Estimated by a model fitted to DFT

| formula | theory | remark | work of separation [J/m²] |
|---|---|---|---|
| Zr5Ge3 (10-10) on top of dimolybdenum nitride (100) | ML-predicted r²SCAN+rVV10 | - | 3.7 |
| Hf2Ge (211) on top of copper indium sulfide (101) | ML-predicted r²SCAN+rVV10 | this method failed a lab check: work of separation | 2.1 |
| I4/mmm In(001) on Pm-3m KHgF3(100) | ML-predicted r²SCAN+rVV10 | this method failed a lab check: work of separation | 1.5 |
| P-3m1 TiSe2(0001) on P6/mmm FeSn(20-21) | ML-predicted r²SCAN+rVV10 | - | 0.8 |
| technetium (10-11) on top of potassium triselenide (110) | ML-predicted r²SCAN+rVV10 | this method failed a lab check: work of separation | 2.7 |
| YCu5 (0001) on top of tungsten mononitride (10-10) | ML-predicted r²SCAN+rVV10 | - | 2.6 |
| gallium(II) sulfide (0001) on top of hexagonal gallium nitride (0001)A | ML-predicted r²SCAN+rVV10 | - | 0.8 |
| Co2MnGe (100) on top of strontium orthotitanate (001) | ML-predicted r²SCAN+rVV10 | this method failed a lab check: work of separation | 2 |
| Zr3GeO8 (001) on top of barium trisulfide (001) | ML-predicted r²SCAN+rVV10 | - | 0.6 |
| Zr5Al3C (10-10) on top of KErS2 (10-14) | ML-predicted r²SCAN+rVV10 | this method failed a lab check: work of separation | 1.1 |
| titanium aluminide (110) on top of PaAs (100) | ML-predicted r²SCAN+rVV10 | - | 2.6 |
| zirconium diboride (10-11) on top of SrSn (010) | ML-predicted r²SCAN+rVV10 | - | 1.6 |
| tantalum disulfide (0001) on top of SrTiN2 (001) | ML-predicted r²SCAN+rVV10 | this method failed a lab check: work of separation | 1.1 |
| P4/mbm V3B2(201) on R-3m RbSmO2(10-11) | ML-predicted r²SCAN+rVV10 | this method failed a lab check: work of separation | 1.2 |
| silver(III) oxide (110) on top of chromia (0001) | ML-predicted r²SCAN+rVV10 | - | 1.4 |
| LaNi2 (110) on top of copper gallium sulfide (110) | ML-predicted r²SCAN+rVV10 | this method failed a lab check: work of separation | 2.1 |